Estimates, from a fitted model

Columns: ML-estimated Young's modulus [gigapascals]; ML-estimated thermal conductivity [W/mK]; ML-estimated formation enthalpy [eV/atom]; ML-estimated bulk modulus B [gigapascals]; ML-estimated highest phonon frequency [cm-1]
barium zirconium tungsten carbide (BaZrWC3) 197, 6.9, -0.40, 130, 870
HoSe2 96, 13.5, -1.71, 80, 210
niobium tantalum nitride (Nb0.9Ta0.1N0.98) 440, 39.2, -1.18, 310, 620
Zr0.9Ti0.1 (P63/mmc) 96, 14.5, -0.07, 90, 190
MoC (molybdenum monocarbide) 546, 130, -0.19, 350, 590
aluminum tungsten carbide (AlW3C) 321, 19.0, -0.09, 280, 630
Ba0.92Ni4Sb5.72Sn6.28 112, 17.4, -0.32, 80, 200
Nd2CdSi2 (P4/mbm) 124, 11.1, -0.71, 76, 320
Ti2CSe 264, 21.2, -1.21, 170, 590
Co5PbTi6 163, 19.1, -0.38, 150, 310
Ag3In5 39.4, 51, -0.07, 59, 140
indium aluminum iron antimonide (In0.9Al0.1Fe3Sb) 117, 6.0, -0.04, 100, 300
AlH2 38.3, 13.2, 0.00, 22, 1900
titanium tungsten carbide (Ti0.92W0.08C) 475, 32.1, -0.93, 250, 670
titanium tungsten carbide (Ti0.95W0.05C) 469, 36.2, -0.95, 250, 620
HfBH6Hg 47.6, 2.09, -0.18, 41, 2200
titanium hafnium oxide (Ti0.9Hf0.1O2) 235, 3.86, -3.31, 190, 840
hafnium molybdenum boride (Hf0.67Mo0.33B2) 528, 58, -0.83, 260, 860
niobium titanium sulfide (Nb0.73Ti0.27S2) 81, 4.12, -1.26, 58, 410
ScTi6SiC4 310, 26.0, -0.92, 160, 670
titanium tungsten carbide (Ti0.19W0.81C) 580, 42.5, -0.33, 380, 760
praseodymium copper antimonide (PrCuSb) (P63/mmc, No. 194) 106, 5.4, -0.83, 71, 190
Fe-Cd compound FeCd 108, 28.1, 0.15, 90, 220
hafnium tantalum carbide (Hf0.1Ta0.9C0.94) 508, 35.6, -0.77, 340, 660
tantalum lutetium carbide (Ta0.74Lu0.26C) 471, 30.1, -0.83, 280, 670
Br0.97I0.03C 14.8, 1.87, 0.10, 12, 1400
lanthanum cobalt germanide (LaCoGe2) 128, 16.5, -0.67, 100, 260
Hf-Ni-Sn compound Hf0.33Ni2Sn2.67 (P42/mnm, No. 136) 145, 21.8, -0.33, 120, 250
Zr9Si2Ge3C8 253, 20.0, -0.79, 160, 680
Ti-Ga compound Ti0.9Ga0.1 134, 7.4, -0.15, 110, 280
barium chromium carbide (BaCr2C) 103, 5.9, -0.10, 78, 620
NbGaGe 203, 12.4, -0.42, 140, 280